Estimated by a model fitted to DFT

{"formula": "HfZrO4", "sg": "Pc", "case": "Ga on Hf's site next to interstitial O, an ordered alloy", "xc": "estimated HSE06 hybrid DFT", "remark": "shallow levels aren't counted", "transition level ε(+/−) measured from the VBM [eV]": 1.3}
{"formula": "monoclinic HfO2", "case": "pair made of F replacing O and Fe replacing Hf", "xc": "ML-estimated HSE06 hybrid DFT", "remark": "shallow levels aren't counted", "transition level ε(+/0) measured from the VBM [eV]": 0.81}
{"formula": "monoclinic Ga2O3", "case": "pair made of Lu replacing Ga and a Ni interstitial defect", "xc": "surrogate HSE06 hybrid DFT", "remark": "shallow levels aren't counted", "transition level ε(2+/+) measured from the VBM [eV]": 2.47}
{"formula": "wurtzite AlN", "sg": "P6_3mc, no. 186", "case": "pair made of I replacing N and I replacing N", "xc": "estimated HSE06 hybrid DFT", "remark": "shallow levels aren't counted", "transition level ε(+/0) measured from the VBM [eV]": 4.4}
{"formula": "C", "sg": "Fd-3m, no. 227", "case": "pair made of N on a lattice site and Te on a lattice site", "xc": "surrogate HSE06 hybrid DFT", "remark": "shallow levels aren't counted", "transition level ε(+/0) measured from the VBM [eV]": 4}
{"formula": "α-Al2O3", "sg": "R-3c, no. 167", "case": "pair made of Mo replacing Al and W replacing Al", "xc": "ML-estimated HSE06 hybrid DFT", "remark": "shallow levels aren't counted", "transition level ε(6+/5+) measured from the VBM [eV]": 0.72}
{"formula": "beta-Si3N4", "case": "pair made of Ag replacing Si and Ag replacing Si", "xc": "estimated HSE06 hybrid DFT", "remark": "shallow levels aren't counted", "transition level ε(0/−) measured from the VBM [eV]": 0.92}
{"formula": "4H-SiC", "sg": "P6_3mc, no. 186", "case": "pair made of Sc replacing Si and a H interstitial defect", "xc": "surrogate HSE06 hybrid DFT", "remark": "shallow levels aren't counted", "transition level ε(0/2−) measured from the VBM [eV]": 2.62}
{"formula": "wurtzite GaN", "sg": "P63mc", "case": "interstitial N next to interstitial Ni", "xc": "ML-HSE06 hybrid DFT", "remark": "shallow levels aren't counted", "transition level ε(+/0) measured from the VBM [eV]": 1.94}
{"formula": "low quartz (SiO2)", "case": "pair made of S replacing O and Sr replacing Si", "xc": "ML-estimated HSE06 hybrid DFT", "remark": "shallow levels aren't counted", "transition level ε(0/−) measured from the VBM [eV]": 3.73}
{"formula": "monoclinic ZrO2", "sg": "P21/c", "case": "Be on Zr's site next to In on Zr's site", "xc": "surrogate HSE06 hybrid DFT", "remark": "shallow levels aren't counted", "transition level ε(+/0) measured from the VBM [eV]": 0.72}
{"formula": "cubic In2O3", "case": "pair made of C replacing O and Ca replacing In", "xc": "ML-estimated HSE06 hybrid DFT", "remark": "shallow levels aren't counted", "transition level ε(3+/+) measured from the VBM [eV]": 2.58}
{"formula": "h-BN", "sg": "P6_3/mmc, no. 194", "case": "pair made of Al replacing B and O replacing N", "xc": "ML-predicted HSE06 hybrid DFT", "remark": "shallow levels aren't counted", "transition level ε(0/−) measured from the VBM [eV]": 3.9}
{"formula": "cubic GaAs", "case": "pair made of Be replacing Ga and a H interstitial defect", "xc": "ML-predicted HSE06 hybrid DFT", "remark": "shallow levels aren't counted", "transition level ε(0/2−) measured from the VBM [eV]": 1.34}